Estimated by a model fitted to DFT

{"formula": "I4/mmm Rb2HgO2(001) on Fm-3m BaS(100)", "xc": "estimated r2SCAN+rVV10", "W_sep [J/m^2]": 0.25}
{"formula": "ZrIr3(100) covered by V3B2(201)", "xc": "estimated r2SCAN+rVV10", "W_sep [J/m^2]": 5.83}
{"formula": "P-3m1 Ag2BaS2(10-11) on Cmce P(010)", "xc": "estimated r2SCAN+rVV10", "W_sep [J/m^2]": 0.46}
{"formula": "BaGeO3(001) covered by TiGa3(101)", "xc": "estimated r2SCAN+rVV10", "remark": "this method failed a lab check: work of separation", "W_sep [J/m^2]": 0.75}
{"formula": "quartz-structured GeO2(0001) covered by RuAl(110)", "xc": "estimated r2SCAN+rVV10", "remark": "this method failed a lab check: a work of adhesion's change between two substrates", "W_sep [J/m^2]": 0.56}
{"formula": "Hf3Si2(110) covered by NbGa3(101)", "xc": "estimated r2SCAN+rVV10", "W_sep [J/m^2]": 4.45}
{"formula": "LaMg(100) covered by SrGa4(101)", "xc": "estimated r2SCAN+rVV10", "W_sep [J/m^2]": 2.61}
{"formula": "Sr2B2O5(100) covered by Ca3WO6(001)", "xc": "estimated r2SCAN+rVV10", "W_sep [J/m^2]": 0.98}
{"formula": "Fm-3m Pd(100) on R-3c GaF3(10-14)", "xc": "estimated r2SCAN+rVV10", "remark": "this method failed a lab check: work of separation", "W_sep [J/m^2]": 0.7}
{"formula": "tetragonal GeO2(100) covered by MgAu(110)", "xc": "estimated r2SCAN+rVV10", "remark": "this method failed a lab check: work of separation", "W_sep [J/m^2]": 1.23}
{"formula": "RbLaS2(0001) covered by Al(111)", "xc": "estimated r2SCAN+rVV10", "remark": "this method failed a lab check: work of separation", "W_sep [J/m^2]": 0.23}
{"formula": "Ba5Ta4O15(0001) covered by NiAl(110)", "xc": "estimated r2SCAN+rVV10", "remark": "this method failed a lab check: work of separation", "W_sep [J/m^2]": 0.4}